| compound | space group | case | functional | IP [eV] |
|---|---|---|---|---|
| NpYNa₂O₆ | P2₁/c | (001) surface plane, from the bulk band edges | ML-r2SCAN | 5.11 |
| CaMgZnSiF2 | P-1 | (20-3) surface, from the bulk band edges | ML-r2SCAN | 3.62 |
| Se₂S₃ | P1̄ | (102) surface plane, from the bulk band edges | ML-HSE06 | 5.98 |
| C₈H₈Cl₂CoGa₂S₂ | P222 | (010) surface plane, from the bulk band edges | ML-HSE06 | 6.53 |
| HgSO₄·3H₂O | Cc | (010) surface plane, from the bulk band edges | ML-r2SCAN+rVV10 | 7.54 |
| In₁₀H₁₂CuN₄O₄ | P2₁/c | (010) surface plane, from the bulk band edges | ML-r2SCAN+rVV10 | 4.83 |
| LuPbF₅ | C2/c | (102̄) surface plane, from the bulk band edges | ML-r2SCAN | 7.79 |
| WCoMg₂O₆ | P2₁/c | (101̄) surface plane, from the bulk band edges | ML-HSE06 | 7.29 |
| Fe₂BPS₄ | R3 | (0001) surface plane, from the bulk band edges | ML-r2SCAN | 5.87 |
| Ga₂ZnSO₃ | C2/m | (100) surface plane, from the bulk band edges | ML-r2SCAN+rVV10 | 6.43 |
| GaZn₂AgO₄ | I4̄2m | (001) surface plane, from the bulk band edges | ML-HSE06 | 6.14 |
| Fe₁₀GeB₄S₂O₂₉ | R3m | (011̄8) surface plane, from the bulk band edges | ML-r2SCAN+U | 7.57 |
| Cd₃Hg₂SeS₄ | I4̄m2 | (100) surface plane, from the bulk band edges | ML-r2SCAN+rVV10 | 5.85 |
| SrCaCoP₂O₈ | P1̄ | (021) surface plane, from the bulk band edges | ML-r2SCAN+U | 6.40 |
| Mn₂HF₃ | P4/nmm | (101) surface plane, from the bulk band edges | ML-r2SCAN+U | 5.59 |
| Sc₃SbS₆ | P2₁/m | (001) surface plane, from the bulk band edges | ML-r2SCAN+rVV10 | 5.78 |
| SiSe₃ | Cc | (111) surface plane, from the bulk band edges | ML-HSE06 | 6.18 |
| lead hafnate | Amm2 | (001) surface plane, from the bulk band edges | ML-HSE06 | 5.51 |
| TcMg₂CaN₄ | Pmn2₁ | (001) surface plane, from the bulk band edges | ML-HSE06 | 3.39 |
| K4Rb6Zr5As10O40 | I-4m2 | (112) surface, from the bulk band edges | ML-r2SCAN | 5.94 |
| SrHfAs₂O₈ | C2/m | (101) surface plane, from the bulk band edges | ML-r2SCAN | 7.83 |
| BaPO₃Cl | P2₁/c | (001) surface plane, from the bulk band edges | ML-HSE06 | 8.10 |
| GdPtSbO6 | P312 | (2-1-12) surface, from the bulk band edges | ML-r2SCAN | 6.78 |
| H19C9O7 | Pnma | (210) surface, from the bulk band edges | ML-HSE06 | 7.01 |
| Rh₄Al₂Y₃La₃O₁₈ | P2/c | (100) surface plane, from the bulk band edges | ML-r2SCAN | 3.57 |
| TaTiCoO₆ | P4₂nm | (110) surface plane, from the bulk band edges | ML-r2SCAN+U | 7.62 |
| rhodium trifluoride | R3̄c | (011̄2) surface plane, from the bulk band edges | ML-HSE06 | 9.11 |
| BaGaPO₄ | Pnma | (100) surface plane, from the bulk band edges | ML-r2SCAN | 5.42 |
| VMg₂O₄ | I4/mmm | (103) surface plane, from the bulk band edges | ML-HSE06 | 6.23 |
| RhAgO₂ | P6₃/mmc | (213̄0) surface plane, from the bulk band edges | ML-HSE06 | 5.85 |
| LiH₄PO₈S | P2₁ | (101̄) surface plane, from the bulk band edges | ML-HSE06 | 9.05 |
| K₃YP₂O₈ | I4̄ | (100) surface plane, from the bulk band edges | ML-HSE06 | 7.09 |